Learned estimates of DFT results for possibly hypothetical materials

With ML-r2SCAN+rVV10, we obtain for HfAlYOxNy glass (Hf:Al:Y = 69:20:11, O:N = 78:22) (remark: a learned potential made the glass) a formation energy of -3.2 eV atom⁻¹.
With ML-r2SCAN+rVV10, we obtain for In0.41Sn0.36Si0.23O1.795 glass (remark: a learned potential made the glass) a formation energy of -2.0 eV atom⁻¹.
Calculations on Sb14Si25Te61 glass with ML-r2SCAN+rVV10 (remark: a learned potential made the glass) yield a formation energy of 0.0 eV atom⁻¹.
Calculations on Hf0.8Zr0.11Ti0.09O2 glass with ML-r2SCAN+rVV10 (remark: a learned potential made the glass) yield a formation energy of -3.7 eV atom⁻¹.
With ML-r2SCAN+rVV10, we obtain for Ge20Se58Te22 glass (remark: a learned potential made the glass) a formation energy of -0.1 eV atom⁻¹.
With ML-DFT-r2SCAN, we obtain for non-crystalline B8Co5Fe68Hf19 (remark: a learned potential made the glass) a formation energy of 0.0 eV atom⁻¹.
With ML-r2SCAN+rVV10, we obtain for ZnBaBOxNy glass (Zn:Ba:B = 84:12:4, O:N = 47:53) (remark: a learned potential made the glass) a formation energy of -1.0 eV atom⁻¹.
With ML-r2SCAN+rVV10, we obtain for amorphous Ge0.42Al0.27Zr0.23Ti0.08Ox (remark: a learned potential made the glass) a formation energy of -2.7 eV atom⁻¹.
Calculations on Al0.49Hf0.33Y0.18O1.665 glass with ML-r2SCAN+rVV10 (remark: a learned potential made the glass) yield a formation energy of -3.5 eV atom⁻¹.
Calculations on Si58Zr42 glass (ρ = 2.718 g/cm³) with ML-r2SCAN+rVV10 (remark: a learned potential made the glass) yield a formation energy of -0.3 eV atom⁻¹.
With ML-r2SCAN+rVV10, we obtain for Ge26S31Te43 glass (remark: a learned potential made the glass) a formation energy of -0.1 eV atom⁻¹.
Calculations on amorphous HfTiSiOx (Hf:Ti:Si = 53:24:23) with ML-r2SCAN+rVV10 (remark: a learned potential made the glass) yield a formation energy of -3.4 eV atom⁻¹.
With ML-r2SCAN+rVV10, we obtain for amorphous Ta90Zr8Ti2 oxide (remark: a learned potential made the glass) a formation energy of -3.1 eV atom⁻¹.
Calculations on amorphous Sb19Se81 with ML-r2SCAN+rVV10 (remark: a learned potential made the glass) yield a formation energy of 0.0 eV atom⁻¹.
Calculations on amorphous Si31Ga26W23Zn20 oxide with ML-r2SCAN+rVV10 (remark: a learned potential made the glass) yield a formation energy of -2.3 eV atom⁻¹.
Calculations on Ge29Se45Te26 glass with ML-r2SCAN+rVV10 (remark: a learned potential made the glass) yield a formation energy of -0.1 eV atom⁻¹.
With ML-r2SCAN+rVV10, we obtain for Y0.47Ge0.27Si0.26O1.765 glass (remark: a learned potential made the glass) a formation energy of -3.0 eV atom⁻¹.
Calculations on Ge41Si34Te25 glass with ML-r2SCAN+rVV10 (remark: a learned potential made the glass) yield a formation energy of 0.1 eV atom⁻¹.
Calculations on Al0.55Bi0.45O1.5 glass with ML-r2SCAN+rVV10 (remark: a learned potential made the glass) yield a formation energy of -2.4 eV atom⁻¹.
With ML-r2SCAN+rVV10, we obtain for amorphous Bi69Nb31 oxide (remark: a learned potential made the glass) a formation energy of -1.9 eV atom⁻¹.
Calculations on SiAlYBOxNy glass (Si:Al:Y:B = 46:28:20:6, O:N = 55:45) with ML-r2SCAN+rVV10 (remark: a learned potential made the glass) yield a formation energy of -2.3 eV atom⁻¹.
With ML-r2SCAN+rVV10, we obtain for SiAlOxNy glass (Si:Al = 57:43, O:N = 92:8) (remark: a learned potential made the glass) a formation energy of -2.9 eV atom⁻¹.
With ML-r2SCAN+rVV10, we obtain for Ge21S38Se14Te27 glass (remark: a learned potential made the glass) a formation energy of -0.1 eV atom⁻¹.
With ML-r2SCAN+rVV10, we obtain for Te0.83Ba0.17O1.83 glass (remark: a learned potential made the glass) a formation energy of -1.4 eV atom⁻¹.